Task: estimate the ML-DFT (r2SCAN) result for the amorphous SiO2/HfO2 interface with 10.9×10¹⁴ germanium atoms per cm² added as an oxide layer (remark: a learned potential made the glass; this method failed a lab check; the HfO2 is largely crystalline).
Answer: ΔVt -0.06 V

Q: What does ML-DFT (r2SCAN) give for amorphous SiO2/HfO2 with an oxide layer of 75% Ca and 25% Th (remark: a learned potential made the glass; this method failed a lab check; the HfO2 is largely crystalline)?
A: The ΔVt is -0.77 V.

Q: What does ML-DFT (r2SCAN) give for (Sr,Nd)Ox-inserted amorphous SiO2/HfO2 (inserted cations: 75% Sr, 25% Nd) (remark: a learned potential made the glass; this method failed a lab check; the HfO2 is largely crystalline)?
A: The ΔVt is -1.04 V.

Q: What does ML-DFT (r2SCAN) give for the amorphous SiO2/HfO2 interface with 3.6×10¹⁴ titanium atoms per cm² added as an oxide layer (remark: a learned potential made the glass; this method failed a lab check; the HfO2 is largely crystalline)?
A: The ΔVt is -0.09 V.

Task: estimate the ML-DFT (r2SCAN) result for the amorphous SiO2/HfO2 interface with 10.9×10¹⁴ thallium atoms per cm² added as an oxide layer (remark: a learned potential made the glass; this method failed a lab check; the HfO2 is largely crystalline).
Answer: ΔVt -1.16 V

Task: estimate the ML-DFT (r2SCAN) result for (Ge,Yb)Ox-inserted amorphous SiO2/HfO2 (inserted cations: 50% Ge, 50% Yb) (remark: a learned potential made the glass; this method failed a lab check; the HfO2 is largely crystalline).
Answer: ΔVt -0.12 V

Task: estimate the ML-DFT (r2SCAN) result for (Ti,B)Ox-inserted amorphous SiO2/HfO2 (inserted cations: 75% Ti, 25% B) (remark: a learned potential made the glass; this method failed a lab check; the HfO2 is largely crystalline).
Answer: ΔVt -0.10 V

Q: What does ML-DFT (r2SCAN) give for a-SiO2/RaO_x/a-HfO2 (remark: a learned potential made the glass; this method failed a lab check; the HfO2 is largely crystalline)?
A: The ΔVt is -1.12 V.

Task: estimate the ML-DFT (r2SCAN) result for (B,Mo)Ox-inserted amorphous SiO2/HfO2 (inserted cations: 75% B, 25% Mo) (remark: a learned potential made the glass; this method failed a lab check; the HfO2 is largely crystalline).
Answer: ΔVt -0.20 V

Q: What does ML-DFT (r2SCAN) give for (Pr,W)Ox-inserted amorphous SiO2/HfO2 (inserted cations: 75% Pr, 25% W) (remark: a learned potential made the glass; this method failed a lab check; the HfO2 is largely crystalline)?
A: The ΔVt is -0.46 V.

Q: What does ML-DFT (r2SCAN) give for (Cs,Po)Ox-inserted amorphous SiO2/HfO2 (inserted cations: 50% Cs, 50% Po) (remark: a learned potential made the glass; this method failed a lab check; the HfO2 is largely crystalline)?
A: The ΔVt is -1.61 V.

Task: estimate the ML-DFT (r2SCAN) result for (Ag,Al)Ox-inserted amorphous SiO2/HfO2 (inserted cations: 75% Ag, 25% Al) (remark: a learned potential made the glass; this method failed a lab check; the HfO2 is largely crystalline).
Answer: ΔVt -0.80 V

Task: estimate the ML-DFT (r2SCAN) result for (B,Na)Ox-inserted amorphous SiO2/HfO2 (inserted cations: 75% B, 25% Na) (remark: a learned potential made the glass; this method failed a lab check; the HfO2 is largely crystalline).
Answer: ΔVt -0.79 V

Q: What does ML-DFT (r2SCAN) give for the amorphous SiO2/HfO2 interface with 3.6×10¹⁴ scandium atoms per cm² added as an oxide layer (remark: a learned potential made the glass; this method failed a lab check; the HfO2 is largely crystalline)?
A: The ΔVt is -0.12 V.

Task: estimate the ML-DFT (r2SCAN) result for (Ho,Ta)Ox-inserted amorphous SiO2/HfO2 (inserted cations: 75% Ho, 25% Ta) (remark: a learned potential made the glass; this method failed a lab check; the HfO2 is largely crystalline).
Answer: ΔVt -0.23 V

Q: What does ML-DFT (r2SCAN) give for (Ag,Tl)Ox-inserted amorphous SiO2/HfO2 (inserted cations: 50% Ag, 50% Tl) (remark: a learned potential made the glass; this method failed a lab check; the HfO2 is largely crystalline)?
A: The ΔVt is -1.01 V.

Q: What does ML-DFT (r2SCAN) give for (Ba,In)Ox-inserted amorphous SiO2/HfO2 (inserted cations: 75% Ba, 25% In) (remark: a learned potential made the glass; this method failed a lab check; the HfO2 is largely crystalline)?
A: The ΔVt is -1.15 V.

Q: What does ML-DFT (r2SCAN) give for (Ag,Pr)Ox-inserted amorphous SiO2/HfO2 (inserted cations: 50% Ag, 50% Pr) (remark: a learned potential made the glass; this method failed a lab check; the HfO2 is largely crystalline)?
A: The ΔVt is -0.86 V.

Task: estimate the ML-DFT (r2SCAN) result for amorphous SiO2/HfO2 with an oxide layer of 50% Y and 50% Sm (remark: a learned potential made the glass; this method failed a lab check; the HfO2 is largely crystalline).
Answer: ΔVt -0.45 V

Q: What does ML-DFT (r2SCAN) give for (V,Ca)Ox-inserted amorphous SiO2/HfO2 (inserted cations: 75% V, 25% Ca) (remark: a learned potential made the glass; this method failed a lab check; the HfO2 is largely crystalline)?
A: The ΔVt is -0.36 V.

Q: What does ML-DFT (r2SCAN) give for (Sr,Be)Ox-inserted amorphous SiO2/HfO2 (inserted cations: 75% Sr, 25% Be) (remark: a learned potential made the glass; this method failed a lab check; the HfO2 is largely crystalline)?
A: The ΔVt is -0.96 V.

Q: What does ML-DFT (r2SCAN) give for (Ca,La)Ox-inserted amorphous SiO2/HfO2 (inserted cations: 75% Ca, 25% La) (remark: a learned potential made the glass; this method failed a lab check; the HfO2 is largely crystalline)?
A: The ΔVt is -0.83 V.

Q: What does ML-DFT (r2SCAN) give for amorphous SiO2/HfO2 with an oxide layer of 75% Li and 25% B (remark: a learned potential made the glass; this method failed a lab check; the HfO2 is largely crystalline)?
A: The ΔVt is -0.81 V.

Q: What does ML-DFT (r2SCAN) give for (Ge,Dy)Ox-inserted amorphous SiO2/HfO2 (inserted cations: 50% Ge, 50% Dy) (remark: a learned potential made the glass; this method failed a lab check; the HfO2 is largely crystalline)?
A: The ΔVt is -0.20 V.